Estimates, from a fitted model

Table. ML-estimated second-order elastic constant C11 [GPa].
LaMn$_{3}$PS$_{7}$, 91
Nb$_{0.6}$W$_{0.4}$, 338
ZnWCl$_{6}$, 29.9
S2.95Ga0.7Al0.3, 51
Fe3Te2, 93
Sm$_{0.7}$V$_{0.3}$, 67
Ba6Te3NiF8, 83
Ni$_{4}$Pt (space group I4/m), 274
CsRbBr$_{2}$ (space group Fm$\bar{3}$m), 32.3
GdNi$_{4.52}$Cu$_{0.48}$ (space group P6/mmm), 214
Cu5Co, 201
Pd0.1Rh0.9, 401
Nd$_{6}$Zr$_{2}$Mn$_{23}$Co, 125
C1 Ho1 Ni2 Te2 (space group No. 139), 148
manganese(IV) fluoride (space group I4$_{1}$/a), 55
Cs4Gd2Ag2PdCl14, 42.5
PrIr2Ni20, 263
Cr$_{0.95}$Fe$_{0.05}$, 344
Na$_{6}$GaCu$_{3}$P$_{6}$, 75
LiCa$_{2}$F$_{5}$, 125
Be3Cd8Hg2Te13, 63
Sr$_{2}$V$_{4}$Sn$_{2}$WO$_{17}$, 129
Rb$_{5}$Sn$_{2}$I$_{12}$Cl, 15.1
Yb$_{2}$Pd$_{2}$O$_{7}$ (space group Fd$\bar{3}$m), 337